Task: estimate the ML-r2SCAN result for Zn5Au3Ba2 (Ibam).
Answer: Drude plasma energy ħΩ_p 3.58 eV

Q: What does ML-r2SCAN give for GaPt4Sr2Si3 (P-4m2)?
A: The Drude plasma energy ħΩ_p is 4.75 eV.

Task: estimate the ML-r2SCAN result for GaZnBa (P-1).
Answer: Drude plasma energy ħΩ_p 2.52 eV

Task: estimate the ML-r2SCAN result for Zn8RhY3 (Cmc21).
Answer: Drude plasma energy ħΩ_p 2.87 eV